Machine-learning estimates, not calculations

Compound, Theory, Remark, Result
hexagonal molybdenum disulfide (0001)/cubic gallium phosphide (100) interface, ML-estimated r2SCAN+rVV10, -, work of separation per unit area 0.3 J/m2
cementite-type Cr₃C (011)/cubic gadolinium oxide (110) interface, ML-estimated r2SCAN+rVV10, this method failed a lab check: work of separation, work of separation per unit area 2.92 J/m2
P63/mmc Ti2AlC(0001) on Cmcm ScSi(111), ML-estimated r2SCAN+rVV10, -, work of separation per unit area 3.43 J/m2
hexagonal niobium nitride (101̄0)/CsCl-type NdCd (110) interface, ML-estimated r2SCAN+rVV10, -, work of separation per unit area 2.34 J/m2
P4/mbm Hf3Ge2(111) on C2/m Ni3Sn4(100), ML-estimated r2SCAN+rVV10, -, work of separation per unit area 3.24 J/m2
tetragonal dizirconium silicide (101)/monoclinic CuAl (112̄) interface, ML-estimated r2SCAN+rVV10, -, work of separation per unit area 3.52 J/m2
Nb(110) on B-ended NbB2(0001) (aluminium diboride structure), ML-estimated r2SCAN+rVV10, "this method has passed no lab check, and failed one on pairs that react", interface separation energy 6.19 J/m2
cubic Ir₃Ge₇ (110)/chalcopyrite copper aluminum ditelluride (110) interface, ML-estimated r2SCAN+rVV10, this method failed a lab check: work of separation, work of separation per unit area 1.54 J/m2